Machine-learning estimates, not calculations

hexagonal Pd2Ge (10-10)/hexagonal YB2 (10-11) interface / ML-predicted r2SCAN+rVV10 / W_sep: 3.1 J m-2